Estimates for ideal, clean interfaces

According to ML-estimated r2SCAN+rVV10, Pnma NiSi(001) on I-42d CaGeN2(110) (remark: this method failed a lab check: work of separation) has an ideal work of separation (W_sep) of 2.44 J/m².
According to ML-estimated r2SCAN+rVV10, P63/mmc Tc(0001) on Pnma Ni2Ge(100) has an ideal work of separation (W_sep) of 3.66 J/m².
At the ML-estimated r2SCAN+rVV10 level, a film of monoclinic scandium niobate (010) on orthorhombic AlInN2(110) [wurtzite (10-10)] shows an ideal work of separation (W_sep) of 1.18 J/m².
According to ML-estimated r2SCAN+rVV10, a film of monoclinic cobalt monogermanide (001) on cubic potassium magnesium fluoride (100) (remark: this method failed a lab check: work of separation) has an ideal work of separation (W_sep) of 0.91 J/m².
At the ML-estimated r2SCAN+rVV10 level, a film of cubic FeNi3(110) on orthorhombic divanadium carbide (010) shows an ideal work of separation (W_sep) of 4.56 J/m².
According to ML-estimated r2SCAN+rVV10, a film of orthorhombic calcium sulfate (100) on cubic magnesium germanide (110) has an ideal work of separation (W_sep) of 0.73 J/m².
According to ML-estimated r2SCAN+rVV10, a film of cubic Laves phase PrMg2(110) on cubic strontium sulfide (100) (remark: this method failed a lab check: work of separation) has an ideal work of separation (W_sep) of 0.78 J/m².
According to ML-estimated r2SCAN+rVV10, a film of trigonal tantalum hemicarbide (0001) on orthorhombic Cu3Sn(100) has an ideal work of separation (W_sep) of 3.9 J/m².
At the ML-estimated r2SCAN+rVV10 level, Fm-3m Au(100) on Im-3m Nb(111) shows an ideal work of separation (W_sep) of 3.81 J/m².
At the ML-estimated r2SCAN+rVV10 level, the fluorite-structured lead fluoride (111)–iridium(001) interface (remark: this method failed a lab check: a work of adhesion's change between two substrates) shows a separation work of 1.03 J/m².
At the ML-estimated r2SCAN+rVV10 level, a film of tetragonal tungsten monoboride (001) on hexagonal molybdenum ditelluride (0001) (remark: this method failed a lab check: work of separation) shows an ideal work of separation (W_sep) of 0.84 J/m².
According to ML-estimated r2SCAN+rVV10, a film of hexagonal hafnium(0001) on hexagonal chromium aluminum carbide (10-10) has an ideal work of separation (W_sep) of 3.29 J/m².
At the ML-estimated r2SCAN+rVV10 level, a film of orthorhombic cesium peroxide (011) on hexagonal boron nitride (0001) shows an ideal work of separation (W_sep) of 0.21 J/m².
According to ML-estimated r2SCAN+rVV10, a film of cubic lanthanum monotelluride (100) on face-centered cubic gold(100) has an ideal work of separation (W_sep) of 1.87 J/m².
At the ML-estimated r2SCAN+rVV10 level, a film of α-W(111) on rhombohedral RbLuS2(10-14) (remark: this method failed a lab check: work of separation) shows an ideal work of separation (W_sep) of 1.45 J/m².
According to ML-estimated r2SCAN+rVV10, a film of NaCl-type holmium monosulfide (100) on hexagonal rhenium(10-10) has an ideal work of separation (W_sep) of 2.36 J/m².